Estimated by a model fitted to DFT

Pd on Si's site next to interstitial N in diamond cubic Si (Fd-3m) was studied in ML-predicted HSE06, where its binding energy associated with Pd_Si(0) + N_i(+1) → Pd_Si–N_i(+1) equals 1.28 eV.